Sc₃BiO₆ (space group R3̄), Bi vacancy (V_Bi), in the growth limit that most favours this defect | ML-r²SCAN with HSE06 band edges (remark: further charges may be stable) | E_form (EF at midgap) -1.1 eV
amorphous SiO2/HfO2 with an oxide layer of 50% Ti and 50% U | ML-DFT (r2SCAN) (remark: a learned potential made the glass; this method failed a lab check; the HfO2 is largely crystalline) | Vth shift -0.21 V
amorphous Si35Se13Te52 | ML-hybrid DFT (HSE06) (remark: a learned potential made the glass) | estimated band gap excluding tail states 2.0 eV
Sc₅Te₄O (space group Cm) | ML-r²SCAN+rVV10 | formation energy -1.7 eV per atom
(0001)-oriented Pd₂V₅Mo₂P₆ surface (space group P3m1) | ML-RPBE | CO adsorption energy (RPBE) -1.0 eV
largely disordered LaSr/zirconia gate stack | ML-DFT (r2SCAN) (remark: a learned potential made the glass) | work of separation W_sep without relaxation 4.0 J m⁻²
TiAlN₂(001) [rock salt (100)] grown on copper(111), fit 4 | ML-r²SCAN+rVV10 (remark: this method failed a lab check) | work of interfacial separation 2.3 J m⁻²
β-calcium, Ge at infinite dilution | ML-DFT (r2SCAN) | solution energy E_sol (elemental solute reference) -0.9 eV
RhIn/AlGaAs₂(001) stack | ML-DFT (r2SCAN) | specific interfacial energy 0.8 J m⁻²
Hf2WO3N (space group Immm) | ML-DFT (r2SCAN) | shear modulus μ 112 GPa
Sm₃MnAlS₇ (space group P6₃), S on the Sm site (S_Sm) | ML-hybrid DFT (HSE06) (remark: further charges may be stable; 4f levels left out) | ε(0/−1) − Ev 0.9 eV
Ge2ON2 (space group C2/c), Ge and N on each other's sites, charge: 0 | ML-DFT (r2SCAN) | total energy change on exchanging the positions of two nearby atoms 5.6 eV
Ba₂Hg₂S₂ClF (space group I4₁md), F vacancy (V_F) | ML-hybrid DFT (HSE06) (remark: further charges may be stable) | ε(+1/0) − Ev 2.0 eV
(11̄0)-oriented C₁₁H₁₃ON₄Cl surface (space group P1) | ML-r²SCAN+rVV10 | ionization potential 5.7 eV
Mg₂P₂Se₆ (space group R3̄), Br-on-Se substitution (Br_Se) | ML-DD-RSH-CAM (remark: further charges may be stable) | ε(0/−1) − Ev 1.8 eV
zinc indium selenide (100) grown on aluminum arsenide (110) | ML-r²SCAN+rVV10 (remark: this method failed a lab check) | work of interfacial separation 0.6 J m⁻²
CsGd₂CuS₄ (space group Cmcm) | ML-r²SCAN+rVV10 | mh* 1.3 m₀
Ni alloyed with I (T = 750 K) | ML-DFT (r2SCAN) | free energy change per solute atom on segregation from the bulk to grain boundaries -1.3 eV
YErO₃ (space group R3c) | ML-r²SCAN+U | B0 148 GPa
Ti₃Re/zirconia gate stack | ML-DFT (r2SCAN) (remark: a learned potential made the glass; this method failed a lab check) | effective workfunction Φ_eff 3.7 eV
Pt₃Ge(211) grown on vanadium nitride (100) | ML-r²SCAN+rVV10 (remark: this method failed a lab check) | work of interfacial separation 2.0 J m⁻²
LaScO3 (space group Pnma), La migration by the vacancy mechanism, charge: 3, path: the easiest | ML-HSE06 on a learned potential's paths | E_mig 3.4 eV
LiPuHfTe2S2 (space group P-1), Hf migration by the interstitial mechanism, charge: 1, path: the easiest | ML-HSE06 on a learned potential's paths | E_mig 1.3 eV
(010)-oriented PdBe₂GeN₄ surface (space group Pmn2₁) | an ML model of the study of adsorption in HSE06+D4 (starting from r²SCAN's structures) | CO adsorption energy (HSE06+D4) -1.1 eV
MgZn₄Te₄S (space group Imm2) | ML-DFT (r2SCAN) | shear modulus μ 24 GPa
Ti₂Pd₉Pt (space group P4/mmm) | ML-DFT (r2SCAN) | plasma frequency ωp 3.3 eV
BaNa3Ti2BeF15 (space group P-43m) | ML-hybrid DFT (HSE06) | estimated energy gap 7.0 eV
(011)-oriented Cs₂P₃ surface (space group Fmmm) | ML-DFT (r2SCAN) | specific surface energy 0.2 J m⁻²
TiCo₆P₄ (space group P6̄m2) | ML-DFT (r2SCAN) (remark: without LO-TO splitting) | highest optical phonon frequency at Γ 466 1/cm
a-Se₀.₃₉S₀.₃₁Ge₀.₁₆As₀.₁₄ | ML-r²SCAN+rVV10 (remark: a learned potential made the glass) | Young's modulus 13 GPa
a-Se₀.₄₄Ga₀.₄₃Si₀.₁₃ | ML-r²SCAN+D3 (remark: a learned potential made the glass) | energy of formation per atom -0.4 eV per atom
AlInAs₂(001) [zincblende (100)] grown on yttrium dititanate (110) | ML-r²SCAN+rVV10 (remark: this method failed a lab check) | work of interfacial separation 0.6 J m⁻²